Machine-learning estimates for known or invented materials (not simulated directly)

When ZrRu on diamond(001) is calculated with ML-r²SCAN with HSE06 band edges (remark: this method failed a lab check), the electron barrier is 4.33 eV.
We ran ML-r²SCAN with HSE06 band edges on RhTe on InP(110) (remark: this method failed a lab check) and found that its electron barrier is 0.42 eV.
We ran ML-r²SCAN with HSE06 band edges on β-Ga2O3(001) contacted by TaSn2 (remark: this method failed a lab check) and found that its electron barrier is 0.39 eV.
When In2AsP(001) contacted by NbNi3 is calculated with ML-r²SCAN with HSE06 band edges (remark: this method failed a lab check), the electron barrier is 0.02 eV.
When CdZnTe2(001) contacted by Fe3Pt is calculated with ML-r²SCAN with HSE06 band edges (remark: this method failed a lab check), the electron barrier is 0.82 eV.
When AlAs(001) contacted by HfN is calculated with ML-r²SCAN with HSE06 band edges (remark: this method failed a lab check), the electron barrier is 0.99 eV.
We ran ML-r²SCAN with HSE06 band edges on α-Ga2O3(11-20) contacted by Hf2Ga3 (remark: this method failed a lab check) and found that its electron barrier is 0.26 eV.
When InP(110) contacted by PdSn is calculated with ML-r²SCAN with HSE06 band edges (remark: this method failed a lab check), the electron barrier is 0.41 eV.
When PtBi on H-terminated diamond(001) is calculated with ML-r²SCAN with HSE06 band edges (remark: this method failed a lab check), the electron barrier is 4.88 eV.
When InGaP2(001) contacted by AuCu is calculated with ML-r²SCAN with HSE06 band edges (remark: this method failed a lab check), the electron barrier is 0.96 eV.
When Si(001) contacted by Co, with Ge segregation is calculated with ML-r²SCAN with HSE06 band edges (remark: this method failed a lab check), the electron barrier is 0.58 eV.
When ZnSe(001) contacted by Ni2Ga3 is calculated with ML-r²SCAN with HSE06 band edges (remark: this method failed a lab check), the electron barrier is 0.99 eV.
When GaN(10-10) contacted by TiC is calculated with ML-r²SCAN with HSE06 band edges (remark: this method failed a lab check), the electron barrier is 0.65 eV.
We ran ML-r²SCAN with HSE06 band edges on AlN(000-1) contacted by ScPd2Ga (remark: this method failed a lab check) and found that its electron barrier is 1.98 eV.
We ran ML-r²SCAN with HSE06 band edges on ZnS(001) contacted by NiZn (remark: this method failed a lab check) and found that its electron barrier is 1.34 eV.
We ran ML-r²SCAN with HSE06 band edges on Ga2AsSb(001) contacted by TiPt3 (remark: this method failed a lab check) and found that its electron barrier is 0.18 eV.
We ran ML-r²SCAN with HSE06 band edges on Ga2AsSb(001) contacted by TiPt8 (remark: this method failed a lab check) and found that its electron barrier is 0.20 eV.
When GaAs(110) contacted by IrSn is calculated with ML-r²SCAN with HSE06 band edges (remark: this method failed a lab check), the electron barrier is 0.73 eV.
When VP on InP(001) is calculated with ML-r²SCAN with HSE06 band edges (remark: this method failed a lab check), the electron barrier is 0.41 eV.
When ZrIr2 on Cd2SeTe(110) is calculated with ML-r²SCAN with HSE06 band edges (remark: this method failed a lab check), the electron barrier is -0.29 eV.
We ran ML-r²SCAN with HSE06 band edges on β-Ga2O3(100) contacted by NiGe (remark: this method failed a lab check) and found that its electron barrier is 0.55 eV.
When 6H-SiC(0001) contacted by Hf3Rh5 is calculated with ML-r²SCAN with HSE06 band edges (remark: this method failed a lab check), the electron barrier is 1.18 eV.
When Rh2Sn on Si(110) is calculated with ML-r²SCAN with HSE06 band edges (remark: this method failed a lab check), the electron barrier is 0.63 eV.
We ran ML-r²SCAN with HSE06 band edges on WP2 on Si(001) (remark: this method failed a lab check) and found that its electron barrier is 0.49 eV.